Crystal	Space group	Case	Functional	Remark	Result
Hg0.625Zn0.3125Mg0.0625Te/CdTe on MgTe(110)	-	-	ML-HSE06+SOC	this method failed a lab check	valence band offset ΔEv (positive if lower in CdTe) 0.26 eV
La5AsS4	I4/mmm	-	ML-r2SCAN+rVV10	-	plasma frequency 4.82 eV
Pd2B/3C-SiC(110) Schottky contact	-	-	ML-r2SCAN with HSE06 band edges	this method failed a lab check	electron Schottky barrier 0.52 eV
In0.3125Al0.6875As0.9375P0.0625/In0.1875Al0.8125As0.9375Sb0.0625 on InAs0.4375P0.5625(001)	-	-	ML-HSE06+SOC	this method failed a lab check	valence band offset ΔEv (positive if lower in In0.1875Al0.8125As0.9375Sb0.0625) -0.04 eV
Hf3Bi/a-ZrO2 interface	-	-	ML-DFT-r2SCAN	a learned potential made the glass	work of separation with slabs frozen at the interface geometry 2.59 J/m²
CdSe/ZnCdSe (Zn content 6.25%) heterojunction, coherently strained to (001)-oriented CdS0.625Te0.375	-	-	ML-HSE06+SOC	this method failed a lab check	valence band offset ΔEv (positive if lower in Zn0.0625Cd0.9375Se) 0.00 eV
(0 1 0)-oriented Al2CTe surface	Imm2	-	ML-DFT-r2SCAN	-	γ_surf 0.84 J/m²
VSn2/InGaP2(110) Schottky contact	-	-	ML-r2SCAN with HSE06 band edges	this method failed a lab check	electron Schottky barrier 0.95 eV
Ca6Ti3Ga4Sn4O22	P-1	Ca diffusion via vacancies, ion charge: 2, path: the easiest	ML-r2SCAN on a learned potential's paths	-	migration energy barrier 1.87 eV
InP/In0.6875Ga0.3125As0.375P0.625 heterojunction, coherently strained to (001)-oriented Zn0.75Cd0.25Se	-	-	ML-HSE06+SOC	this method failed a lab check	valence band offset ΔEv (positive if lower in In0.6875Ga0.3125As0.375P0.625) -0.18 eV
Na3Sc2Al3	P63/mcm	-	ML-DFT-r2SCAN	-	modulus of elasticity in shear 19.3 GPa
a-As3Sb38Se59 (at.%)	-	-	ML-r2SCAN+rVV10	a learned potential made the glass	Young's modulus 19.1 GPa